ML estimates

crystal; symmetry; case; functional; defect formation energy (no ionic relaxation) [eV]
CoPd2; Immm; neutral cobalt vacancy defect (Vac_Co), Co-rich; ML-r2SCAN; 1.4